Estimated by a model fitted to DFT

{"formula": "diamond cubic Si", "sg": "Fd-3m", "case": "1NN complex of the Sb-on-Si substitution with Se at a site normally held by Si", "xc": "ML-predicted HSE06", "pair binding energy for a Fermi level at mid-gap [eV]": 0.32}
{"formula": "HfZrO4", "sg": "Pc", "case": "extra F atom between lattice sites as a nearest neighbour of a single C atom replacing O, an ordered alloy", "xc": "ML-HSE06", "binding energy (attraction positive) for C_O(+4) + F_i(-1) → C_O–F_i(+3) [eV]": 1.91}
{"formula": "α-Ge", "case": "Sn occupying one Ge site immediately neighbouring Te occupying one Ge site", "xc": "estimated HSE06", "binding energy (positive if they attract) (Fermi level at the valence band's top) [eV]": 0.06}
{"formula": "monoclinic HfO2", "sg": "P21/c", "case": "Li interstitial with substitutional Y on the Hf site as its nearest neighbour", "xc": "estimated HSE06", "defect-pair binding energy for Y_Hf(-1) + Li_i(+1) → Y_Hf–Li_i(0) [eV]": 0.32}